Machine-learning estimates, not calculations

tetragonal NbP(101)/cubic AgBr(110) junction; surrogate r²SCAN+rVV10 (remark: this method failed a lab check: work of separation); work of separation: 1.5 J/m²